Surrogate-model predictions

bixbyite indium sesquioxide, hafnium-phosphorus pair (Hf<sub>In</sub>–P<sub>In</sub>); ML-predicted HSE06; pairing energy (positive if bound) for Hf<sub>In</sub><sup>1+</sup> + P<sub>In</sub><sup>2+</sup> -> (Hf<sub>In</sub>-P<sub>In</sub>)<sup>3+</sup>: -0.25 eV
elemental silicon (Si), carbon-palladium pair (C<sub>Si</sub>–Pd<sub>Si</sub>); ML-predicted HSE06; pairing energy (positive if bound) for Fermi energy at the conduction band edge: 0.52 eV
wurtzite GaN (space group P63mc), vacancy of Ga next to interstitial Mn; ML-estimated HSE06; pairing energy (positive if bound) for Fermi energy at mid-gap: 5.13 eV
CuAu-type InGaAs<sub>2</sub>, molybdenum-tin pair (Mo<sub>In</sub>–Sn<sub>In</sub>), modeled as an ordered alloy; ML-estimated HSE06; pairing energy (positive if bound) for Mo<sub>In</sub><sup>0</sup> + Sn<sub>In</sub><sup>1+</sup> -> (Mo<sub>In</sub>-Sn<sub>In</sub>)<sup>1+</sup>: -0.03 eV
carbon (C) (space group Fd-3m, No. 227), silicon-nitrogen pair (Si<sub>C</sub>–N<sub>i</sub>); ML-HSE06; pairing energy (positive if bound) for Si<sub>C</sub><sup>0</sup> + N<sub>i</sub><sup>0</sup> -> (Si<sub>C</sub>-N<sub>i</sub>)<sup>0</sup>: 0.29 eV
gallium(III) phosphide (GaP), calcium-calcium pair (Ca<sub>Ga</sub>–Ca<sub>Ga</sub>); ML-HSE06; pairing energy (positive if bound) for Ca<sub>Ga</sub><sup>1-</sup> + Ca<sub>Ga</sub><sup>1-</sup> + h⁺ -> (Ca<sub>Ga</sub>-Ca<sub>Ga</sub>)<sup>1-</sup>: -0.1 eV
ceria (CeO2) (space group Fm-3m), Cl on O's site next to Zn on Ce's site; ML-HSE06; pairing energy (positive if bound) for neutral pair from neutral constituents: 4.11 eV
monoclinic gallia, iron-sodium pair (Fe<sub>Ga</sub>–Na<sub>Ga</sub>); ML-HSE06; pairing energy (positive if bound) for Fe<sub>Ga</sub><sup>0</sup> + Na<sub>Ga</sub><sup>2-</sup> -> (Fe<sub>Ga</sub>-Na<sub>Ga</sub>)<sup>2-</sup>: 0.08 eV
sapphire (aluminium oxide), antimony-tungsten pair (Sb<sub>Al</sub>–W<sub>Al</sub>); surrogate HSE06; pairing energy (positive if bound) for Sb<sub>Al</sub><sup>0</sup> + W<sub>Al</sub><sup>1-</sup> -> (Sb<sub>Al</sub>-W<sub>Al</sub>)<sup>1-</sup>: 1.06 eV
quartz (silicon dioxide) (space group P3<sub>2</sub>21, No. 154), hydrogen-potassium pair (H<sub>i</sub>–K<sub>i</sub>); ML-estimated HSE06; pairing energy (positive if bound) for Fermi energy at mid-gap: -0.63 eV
zinc-blende SiGe (space group F-43m), Se on Ge's site next to a vacancy of Ge, an ordered alloy; ML-HSE06; pairing energy (positive if bound) for Se<sub>Ge</sub><sup>1+</sup> + V<sub>Ge</sub><sup>1-</sup> -> (Se<sub>Ge</sub>-V<sub>Ge</sub>)<sup>0</sup>: 1.73 eV
tetragonal SrTiO3 (space group I4/mcm), Fe on Sr's site next to N on O's site; estimated HSE06; pairing energy (positive if bound) for Fe<sub>Sr</sub><sup>1+</sup> + N<sub>O</sub><sup>3+</sup> -> (Fe<sub>Sr</sub>-N<sub>O</sub>)<sup>4+</sup>: 0.9 eV
hexagonal boron nitride, nitrogen-vacancy pair (N<sub>B</sub>–V<sub>B</sub>); estimated HSE06; pairing energy (positive if bound) for N<sub>B</sub><sup>1+</sup> + V<sub>B</sub><sup>0</sup> -> (N<sub>B</sub>-V<sub>B</sub>)<sup>1+</sup>: 2.27 eV
gallium(III) arsenide (GaAs), tin-zirconium pair (Sn<sub>Ga</sub>–Zr<sub>Ga</sub>); ML-estimated HSE06; pairing energy (positive if bound) for Sn<sub>Ga</sub><sup>1+</sup> + Zr<sub>Ga</sub><sup>1+</sup> -> (Sn<sub>Ga</sub>-Zr<sub>Ga</sub>)<sup>2+</sup>: -0.27 eV
m-hafnium dioxide, beryllium-zirconium pair (Be<sub>Hf</sub>–Zr<sub>Hf</sub>); ML-HSE06; pairing energy (positive if bound) for Be<sub>Hf</sub><sup>2-</sup> + Zr<sub>Hf</sub><sup>0</sup> -> (Be<sub>Hf</sub>-Zr<sub>Hf</sub>)<sup>2-</sup>: 0.12 eV
argutite (germanium oxide), molybdenum-sulfur pair (Mo<sub>Ge</sub>–S<sub>O</sub>); estimated HSE06; pairing energy (positive if bound) for Mo<sub>Ge</sub><sup>2+</sup> + S<sub>O</sub><sup>2+</sup> -> (Mo<sub>Ge</sub>-S<sub>O</sub>)<sup>4+</sup>: -0.93 eV
wurtzite ZnO (space group P63mc), B on Zn's site next to Re on Zn's site; ML-estimated HSE06; pairing energy (positive if bound) for B<sub>Zn</sub><sup>1+</sup> + Re<sub>Zn</sub><sup>1+</sup> -> (B<sub>Zn</sub>-Re<sub>Zn</sub>)<sup>2+</sup>: -0.24 eV
aluminium nitride (AlN), oxygen-rhenium pair (O<sub>N</sub>–Re<sub>Al</sub>); ML-estimated HSE06; pairing energy (positive if bound) for O<sub>N</sub><sup>1-</sup> + Re<sub>Al</sub><sup>1-</sup> -> (O<sub>N</sub>-Re<sub>Al</sub>)<sup>2-</sup>: 1.26 eV
cubic Sc2O3 (space group Ia-3), Ga on Sc's site next to N on O's site; surrogate HSE06; pairing energy (positive if bound) for Ga<sub>Sc</sub><sup>0</sup> + N<sub>O</sub><sup>0</sup> -> (Ga<sub>Sc</sub>-N<sub>O</sub>)<sup>0</sup>: 0.42 eV
monoclinic ZrO2 (space group P21/c), Al on Zr's site next to interstitial Mn; ML-estimated HSE06; pairing energy (positive if bound) for Al<sub>Zr</sub><sup>1-</sup> + Mn<sub>i</sub><sup>2+</sup> -> (Al<sub>Zr</sub>-Mn<sub>i</sub>)<sup>1+</sup>: 1.42 eV
hexagonal lanthanum(III) oxide, nitrogen-scandium pair (N<sub>O</sub>–Sc<sub>La</sub>); ML-predicted HSE06; pairing energy (positive if bound) for N<sub>O</sub><sup>5+</sup> + Sc<sub>La</sub><sup>0</sup> -> (N<sub>O</sub>-Sc<sub>La</sub>)<sup>5+</sup>: 1.21 eV
magnesia (MgO), lithium-nickel pair (Li<sub>Mg</sub>–Ni<sub>i</sub>); ML-estimated HSE06; pairing energy (positive if bound) for Fermi energy at the conduction band edge: 0.4 eV
cubic boron monoarsenide, sulfur-tin pair (S<sub>As</sub>–Sn<sub>B</sub>); estimated HSE06; pairing energy (positive if bound) for Fermi energy at mid-gap: -0.3 eV
4H-carborundum (space group P6<sub>3</sub>mc, No. 186), silicon-tellurium pair (Si<sub>C</sub>–Te<sub>C</sub>); surrogate HSE06; pairing energy (positive if bound) for Fermi energy at the valence band edge: -0.32 eV
indium(III) phosphide (InP), copper-hafnium pair (Cu<sub>In</sub>–Hf<sub>In</sub>); ML-HSE06; pairing energy (positive if bound) for Cu<sub>In</sub><sup>2-</sup> + Hf<sub>In</sub><sup>1+</sup> -> (Cu<sub>In</sub>-Hf<sub>In</sub>)<sup>1-</sup>: 0.61 eV
zinc-blende AlAs (space group F-43m), Ti on Al's site next to interstitial H; ML-estimated HSE06; pairing energy (positive if bound) for neutral pair from neutral constituents: 1.49 eV
cadmium(II) telluride (CdTe), beryllium-hydrogen pair (Be<sub>Cd</sub>–H<sub>i</sub>); surrogate HSE06; pairing energy (positive if bound) for Be<sub>Cd</sub><sup>0</sup> + H<sub>i</sub><sup>1-</sup> -> (Be<sub>Cd</sub>-H<sub>i</sub>)<sup>1-</sup>: 0.38 eV
hafnon (hafnium orthosilicate), silver-boron pair (Ag<sub>Si</sub>–B<sub>Si</sub>); ML-HSE06; pairing energy (positive if bound) for Ag<sub>Si</sub><sup>2-</sup> + B<sub>Si</sub><sup>1-</sup> -> (Ag<sub>Si</sub>-B<sub>Si</sub>)<sup>3-</sup>: 0.01 eV
indium gallium zinc oxide (InGaZnO<sub>4</sub>) (space group P2/m, No. 10), yttrium-vacancy pair (Y<sub>Zn</sub>–V<sub>Ga</sub>), modeled as an ordered alloy; ML-estimated HSE06; pairing energy (positive if bound) for Y<sub>Zn</sub><sup>1+</sup> + V<sub>Ga</sub><sup>3-</sup> -> (Y<sub>Zn</sub>-V<sub>Ga</sub>)<sup>2-</sup>: 1.43 eV
molybdenite (molybdenum(IV) sulfide) (space group P6<sub>3</sub>/mmc, No. 194), magnesium-tellurium pair (Mg<sub>Mo</sub>–Te<sub>S</sub>); ML-predicted HSE06; pairing energy (positive if bound) for Mg<sub>Mo</sub><sup>0</sup> + Te<sub>S</sub><sup>0</sup> -> (Mg<sub>Mo</sub>-Te<sub>S</sub>)<sup>0</sup>: 0.87 eV
bixbyite yttrium(III) oxide, nitrogen-iron pair (N<sub>O</sub>–Fe<sub>i</sub>); ML-estimated HSE06; pairing energy (positive if bound) for Fermi energy at mid-gap: 0.83 eV
anatase titania, carbon-hydrogen pair (C<sub>i</sub>–H<sub>i</sub>); surrogate HSE06; pairing energy (positive if bound) for Fermi energy at mid-gap: -0.09 eV